Estimates for ideal, clean interfaces

formula; functional; remark; W_sep [J/m^2]
P6₃mc ZnO(112̄0)/Fm3̄m KH(110) interface; surrogate r²SCAN+rVV10; -; 1.28
Ta₂C(011̄1)–Cu(111) interface; surrogate r²SCAN+rVV10; this method has passed no lab check, and failed one on pairs that react; 3.34
Fm3̄m Cu(111)/Pm3̄m TlCl(100) interface; surrogate r²SCAN+rVV10; this method failed a lab check: work of separation; 0.59
P6₃/mmc SrCuAs(0001)/Fddd RuGa₂(010) interface; surrogate r²SCAN+rVV10; -; 1.34
Im-3m Mo(111) on P63/mmc TlInS2(0001); surrogate r²SCAN+rVV10; this method failed a lab check: work of separation; 1.32
R3̄ NaBiO₃(0001)/P6₃/mmc K₃P(101̄0) interface; surrogate r²SCAN+rVV10; -; 1.1
Fm3̄m NbC(100)/R3̄m Bi₄Se₃(0001) interface; surrogate r²SCAN+rVV10; -; 0.71
Fm3̄m CdF₂(111)/Pm3̄m KMgF₃(100) interface; surrogate r²SCAN+rVV10; -; 0.63
P3̄m1 Co₂AlSi₂(0001)/Fm3̄m Co₂MnSi(111) interface; surrogate r²SCAN+rVV10; -; 5.48
P4/mmm MnPt(101)/Fm3̄m Li₂O(111) interface; surrogate r²SCAN+rVV10; this method failed a lab check: work of separation; 0.99
VSi₂(112̄1)–Zn(0001) interface; surrogate r²SCAN+rVV10; this method has passed no lab check, and failed one on pairs that react; 1.78
Cmcm Pd₃Te₂(021)/P3̄m1 PdTe₂(0001) interface; surrogate r²SCAN+rVV10; -; 1.27
P6₃/mmc WSe₂(0001)/F4̄3m LuNiSb(110) interface; surrogate r²SCAN+rVV10; -; 0.6
Fd3̄m NdPt₂(100)/Pnma GdScO₃(100) interface; surrogate r²SCAN+rVV10; this method failed a lab check: work of separation; 1.93
Pm3̄m YPd₃(100)/Fm3̄m NiO(100) interface; surrogate r²SCAN+rVV10; this method failed a lab check: work of separation; 1.72
R3̄m Bi(0001)/P4/mmm MnPt(001) interface; surrogate r²SCAN+rVV10; -; 1.73
Pm3̄m NdCd(100)/P6₃/mcm Ti₅Si₃(101̄0) interface; surrogate r²SCAN+rVV10; -; 3.02
Fm3̄m TiC(100)/P4/nmm PrOBr(001) interface; surrogate r²SCAN+rVV10; this method failed a lab check: work of separation; 0.3
Pnma Sr₂Ge(001)/Pnma SrCaSn(001) interface; surrogate r²SCAN+rVV10; -; 1.36
Pbca PdSe₂(001)/Pm3̄m KTaO₃(100) interface; surrogate r²SCAN+rVV10; -; 0.36
R3̄m Sb(0001)/P6₃/mmc Ti₂InN(0001) interface; surrogate r²SCAN+rVV10; -; 2.06
F4̄3m LiZnN(110)/C2/m MgV₂O₆(001) interface; surrogate r²SCAN+rVV10; -; 1.51
LaAlO₃(101̄4)–Cd(0001) interface; surrogate r²SCAN+rVV10; this method failed a lab check: a work of adhesion's change between two substrates; 0.6
Pm3̄m Fe₄N(100)/P4/mmm FePt(100) interface; surrogate r²SCAN+rVV10; -; 5.35
Pnma NiGe(101)/Fm3̄m ScS(100) interface; surrogate r²SCAN+rVV10; -; 1.63
P6/mmm NbAu₂(112̄0)/P6₃/mmc Lu(101̄1) interface; surrogate r²SCAN+rVV10; -; 3.77
R3̄m Ti₈C₅(011̄2)/I4₁/amd Sn(100) interface; surrogate r²SCAN+rVV10; -; 2.43
Ibam Ti6Ge5(010) on Fd-3m LaNi2(100); surrogate r²SCAN+rVV10; -; 2.78
Pm3̄m Na₃OCl(110)/P6̄2m NaO(101̄0) interface; surrogate r²SCAN+rVV10; -; 1.21
Fd3̄m LaNi₂(111)/R3̄m Sr₃P₂O₈(0001) interface; surrogate r²SCAN+rVV10; this method failed a lab check: work of separation; 1.25
layered boron nitride-structured BN(0001)–Fe(110) interface; surrogate r²SCAN+rVV10; this method failed its lab check; 0.8
P3̄m1 TiSe₂(0001)/I4̄2m Ag₂BaGeS₄(110) interface; surrogate r²SCAN+rVV10; this method failed a lab check: work of separation; 0.45